Calculated results with some random noise added

approximate HSE06 predicts that a V_Ge vacancy paired with a H_i interstitial in α-Ge has a thermodynamic charge transition level (0/-1) from the valence band of 0.34 eV.